Students should remember that W2TbKO8 (C2/c) has an ML-estimated volume per atom of 13.39 Å³.
Students should remember that TmPS4 has an ML-estimated enthalpy of formation of -1.19 eV per atom.
Students should remember that LiY0.87Lu0.13F4 (I4_1/a) has an ML-estimated thermal conductivity of 5.7 W/(m K).
Students should remember that InAl5Pr2 has an ML-estimated volume per atom of 21.6 Å³.
Students should remember that RbNdMo2S8 has an ML-estimated linear thermal expansion coefficient of 32.9 ×10⁻⁶ K⁻¹.
Students should remember that P2_1/c Si0.4Ge0.6Se2 has an ML-estimated electronic dielectric constant of 5.8.
Students should remember that NiS3C (space group R-3c) has an ML-estimated enthalpy of formation of -0.28 eV per atom.
Students should remember that SnLiZr has an ML-estimated lattice part of the thermal conductivity of 8.0 W/(m K).
Students should remember that K3SmSi2O7 has an ML-estimated refractive index of 1.67.
Students should remember that Sm0.2Yb0.8 has an ML-estimated C11 of 25.7 GPa.
Students should remember that CsPSe2 has an ML-estimated forbidden gap of 1.80 electronvolts.
Students should remember that Sn4NiSm has an ML-estimated resistivity of 64 μΩ cm.
Students should remember that PdPS3 has an ML-estimated Debye temperature Θ_D of 190 kelvin.
Students should remember that ReO1.7S0.3 has an ML-estimated refractive index of 3.54.
Students should remember that Ni(TlO)2 has an ML-estimated highest phonon frequency of 537 cm-1.
Students should remember that ZrLa has an ML-estimated enthalpy of formation of 0.02 eV per atom.